Output of a DFT surrogate (not calculations):

ML-r2SCAN meta-GGA run on OsDy3 (space group Pnma) finished: interband ε2 at 1 eV = 36.3